Estimated by a model fitted to DFT

TaN(11-20) (P-62m) on top of PuBr3-type DyCl3(001) / surrogate r2SCAN+rVV10 (remark: this method failed a lab check: work of separation) / work of interfacial separation: 0.3 J/m^2